These calculated values have been blurred a little, so none is exact.

Modelling the vacancy neighboring a substitutional Ga impurity (V_Si–Ga_Si) in Si with approximate DFT-HSE06, one finds that the binding energy (positive if they attract) (between neutral defects) is about 1.24 eV.
In approximate DFT-HSE06, the binding energy (positive if they attract) (between neutral defects) associated with the O vacancy neighboring a Ga substitutional on Al (V_O–Ga_Al) in theta-Al2O3 is 1.1 eV.
Result for a N substitutional on O neighboring a Ge substitutional on La (N_O–Ge_La) in hexagonal La2O3, approximate DFT-HSE06 level, binding energy (positive if they attract) (between neutral defects): about 2.87 eV.
For Al on Si's site next to interstitial Li in α-quartz SiO2 (P3221), the binding energy (positive if they attract) (between neutral defects) at the approximate DFT-HSE06 level of theory is about 7.6 eV.
Approximate DFT-HSE06 puts the binding energy (positive if they attract) (between neutral defects) for the F self-interstitial neighboring the Ca vacancy (F_i–V_Ca) in cubic CaF2 (remark: the host may rearrange around v_Ca(0)) at about 0.74 eV.
Method: approximate DFT-HSE06; property: binding energy (positive if they attract) (between neutral defects); structure: the Cd vacancy neighboring an As substitutional on Te (V_Cd–As_Te) in CdTe (remark: the host may rearrange around As_Te–v_Cd(0); As_Te–v_Cd can rearrange into a lower defect); value: about 0.9 eV.
Approximate DFT-HSE06 binding energy (positive if they attract) (between neutral defects) for a Ti substitutional on In neighboring a Mg substitutional on In (Ti_In–Mg_In) in bixbyite In2O3 (Ia-3): 2.61 eV.
The approximate DFT-HSE06 value of the binding energy (positive if they attract) (between neutral defects) for C on O's site next to Y on Hf's site in HfO2 (Pca21) is about 3.23 eV.
When the N vacancy neighboring a Si substitutional on B (V_N–Si_B) in h-BN (remark: Si_B–v_N(0) has rearranged away from the named sites) is treated with approximate DFT-HSE06, the binding energy (positive if they attract) (between neutral defects) is about 4.1 eV.
In this work, the binding energy (positive if they attract) (between neutral defects) for a P substitutional on C neighboring a P substitutional on C (P_C–P_C) in 4H-SiC (P63mc) at the approximate DFT-HSE06 level is about -0.58 eV.
This section concerns the F interstitial neighboring the Ge vacancy (F_i–V_Ge) in zinc-blende Si0.5Ge0.5 (an ordered alloy) (remark: v_Ge–F_i(0) can rearrange into a lower defect; v_Ge–F_i can rearrange into a lower defect; v_Ge(0) can rearrange into a lower defect; F_i can rearrange into a lower defect), whose binding energy (positive if they attract) (between neutral defects) in approximate DFT-HSE06 is about 2.8 eV.
Using approximate DFT-HSE06, we find that the binding energy (positive if they attract) (between neutral defects) for a Zn substitutional on Cu neighboring a Cl substitutional on O (Zn_Cu–Cl_O) in cuprite (Cu2O) is about 1.15 eV.
Property: binding energy (positive if they attract) (between neutral defects); system: a Si substitutional on Zn neighboring a Na substitutional on Zn (Si_Zn–Na_Zn) in ZnO (remark: a level of Na_Zn may be missing); approximate DFT-HSE06 value: 4.3 eV.
In this work, the binding energy (positive if they attract) (between neutral defects) for a Sn substitutional on In neighboring a Be substitutional on In (Sn_In–Be_In) in InP at the approximate DFT-HSE06 level is 1.48 eV.
Q: What is the approximate DFT-HSE06 binding energy (positive if they attract) (between neutral defects) for a Hf substitutional on Zr neighboring a Ge substitutional on Zr (Hf_Zr–Ge_Zr) in monoclinic ZrO2 (P21/c)? A: -0.23 eV.
